ML-r2SCAN+rVV10 predicts that monolayer ZrS2 on ZrSiSe has a Wad (unrelaxed) of 0.26 J/m2.

ML-r²SCAN gives Fe in Au at 900 K a free energy of solute segregation to grain boundaries of -0.10 eV.

ML-r²SCAN gives rhombohedral F21H24N6TlZn6 (R-3) an ε∞ (r2SCAN) of 2.42.

ML-r²SCAN predicts that tetragonal BiNaRh (100) (P4/nmm) has an E_vac − EF of 3.41 eV.

ML-r²SCAN gives tetragonal Al4Ni15Pd (P4/mmm) a free-carrier plasma frequency of 3.62 eV.

ML-HSE06+SOC predicts that the InAlAs (81.25% In)/GaSb heterojunction on InAs(001) (remark: this method failed a lab check) has an Ec(GaSb) - Ec(In0.8125Al0.1875As) of 0.68 eV.

ML-r²SCAN gives Pd5In3 on AlSb(001) an interface energy per unit area of 0.26 J/m2.

ML-r2SCANh gives orthorhombic BiN6U3 (Cmc2_1) a static k value of 39.1.